{"formula": "Ca2PaIn6Ag3Pt2", "sg": "Pmc2_1, orthorhombic", "case": "(121) surface plane", "xc": "ML-r2SCAN", "adsorption energy of H2O calculated with the r²SCAN functional [eV]": -0.8}
{"formula": "Ta2FeO6", "sg": "P42/mnm", "case": "(110) surface", "xc": "ML-RPBE", "DFT-RPBE adsorption energy E_ads of H [eV]": 0.0}
{"formula": "Y5PS4", "sg": "I4/m, tetragonal", "case": "(100) surface plane", "xc": "ML-RPBE", "DFT-RPBE adsorption energy E_ads of H [eV]": 0.2}
{"formula": "Ag2MgGeSe4", "sg": "I-4, tetragonal", "case": "(110) surface plane", "xc": "ML-RPBE", "RPBE E_ad(CH3) [eV]": 1.1}
{"formula": "La2OsPb", "sg": "Fm-3m, cubic", "case": "(110) surface plane", "xc": "an ML model of the study of adsorption in HSE06+D4 (starting from r2SCAN's structures)", "HSE06-D4 E_ad of H [eV]": -1.0}
{"formula": "Cu5Ca2SrGe2Te10", "sg": "C2, monoclinic", "case": "(010) surface plane", "xc": "ML-RPBE", "DFT-RPBE adsorption energy E_ads of H [eV]": 0.2}
{"formula": "RbTi3O4", "sg": "Pm-3n, cubic", "case": "(221) surface plane", "xc": "ML-r2SCAN", "adsorption energy of CO calculated with the r²SCAN functional [eV]": -2.4}
{"formula": "RuMo", "sg": "Pmma, orthorhombic", "case": "(100) surface plane", "xc": "ML-RPBE", "DFT-RPBE adsorption energy E_ads of O [eV]": -1.1}
{"formula": "Zr4Ti4AlPbC2S9", "sg": "R-3m, rhombohedral", "case": "(0001) surface plane", "xc": "an ML model of the study of adsorption in HSE06 (starting from r2SCAN's structures)", "E_ad of H using HSE06 [eV]": -0.2}
{"formula": "CoAgZn2", "sg": "P4/mmm, tetragonal", "case": "(102) surface plane", "xc": "ML-r2SCAN", "adsorption energy of CO calculated with the r²SCAN functional [eV]": -1.6}
{"formula": "PtAl3", "sg": "Pnma, orthorhombic", "case": "(011) surface plane", "xc": "ML-RPBE", "DFT-RPBE adsorption energy E_ads of H [eV]": -0.3}
{"formula": "Sr3Pt3As2", "sg": "Cmcm, orthorhombic", "case": "(110) surface plane", "xc": "ML-RPBE", "RPBE E_ad(CH3) [eV]": 0.6}